Estimates, from a fitted model

For each compound: ML-estimated heat of formation [eV/atom]; ML-estimated volume per atom [Å³]; ML-estimated melting point [kelvins]; ML-estimated bulk modulus [GPa]
Yb-Sn compound YbSn₂: -0.61, 26.5, 1186, 53
rhodium germanide (Rh₃Ge): -0.36, 13.79, 1650, 240
Ce2Rh: -0.57, 26.4, 995, 44
TaSbS: -0.67, 20.6, 1592, 110
titanium iridium sulfide (TiIr₃S₈): -0.72, 16.50, 1635, 140
K₂As₈O₁₃: -1.5, 16.62, 738, 23
cesium sodium dysprosium fluoride (Cs₂NaDyF₆): -3.6, 18.65, 1177, 36
BSn₄: 0.00, 22.8, 681, 64
Gd5As3: -1.3, 25.9, 2106, 68
Sm₃Se₂O₄: -3.0, 17.76, 1839, 100
strontium tantalum oxide (Sr₆Ta₂O₁₁): -3.3, 15.09, 2538, 110
magnesium silicide (MgSi₃): 0.00, 18.48, 1094, 75
Ge₃Ir: -0.11, 17.07, 1177, 130
rubidium neodymium magnesium hydride (Rb₆NdMgH₁₁): -0.38, 20.7, 812, 16
iron antimonide (FeSb₄): -0.05, 23.4, 954, 79
Ge₃I: -0.10, 27.0, 737, 32